# Properties predicted by machine learning for real and hypothetical materials (not simulated directly)

formula	space group	theory	hole polaron effective mass [m0]
Ba₂CrSe₄	Pnma	ML-r2SCAN+rVV10 and r2SCAN	1.49
AuAlS₂	C2/c	ML-r2SCAN+rVV10 and r2SCAN	0.54
K13Cd3SnAs3P4	Cmm2	ML-r2SCAN+rVV10 and r2SCAN	3.64
SiH	P-3m1	ML-r2SCAN+rVV10 and r2SCAN	0.58
TlTbZnTe3	Cmcm	ML-DFT (r2SCAN)	0.53
ZnAs₂	I4₁22	ML-r2SCAN+rVV10 and r2SCAN	0.281
YTaO₄	C2/c	ML-DFT (r2SCAN)	6.5
RbMg₂Al₃Zn₄Ag₂Te₁₂	I-42m	ML-r2SCAN+rVV10 and r2SCAN	0.78
Ca₃Nb₄V₆Cu₂O₃₀	C2/m	ML-DFT (r2SCAN)	10.5
Li₂In₂OSe₃	C2	ML-DFT (r2SCAN)	1.06
Sn₁₆O₃₁Se	Fmm2	ML-DFT (r2SCAN)	8.4
Li11ZrSb5	Cm	ML-DFT (r2SCAN)	0.49